Values estimated by a neural network for materials that may not exist (not calculations)

NaCoO2 [P-6m2] by ML-r2SCAN+U+rVV10 → formation enthalpy -1.47 eV per atom
Tl6MnTiSe8 [P-43m] by ML-r2SCAN+rVV10 → formation enthalpy -0.57 eV per atom
BaMg2PtGa [I4mm, #107] by ML-r2SCAN meta-GGA → formation enthalpy -0.57 eV per atom
CaGa2Si3O10 [Cm, #8] by ML-DFT (PBEsol) → formation enthalpy -2.57 eV per atom
ScNbSn [I4/mmm, #139] by ML-r2SCAN meta-GGA → formation enthalpy -0.48 eV per atom
Al5Cu4 [I4/m, #87] by ML-r2SCAN meta-GGA → formation enthalpy -0.12 eV per atom
C9H17NO4 [P21, #4] by ML-r2SCAN+rVV10 → formation enthalpy -0.38 eV per atom
SrAl2SiN4 [Pmn21] by ML-r2SCANh → formation enthalpy -1.41 eV per atom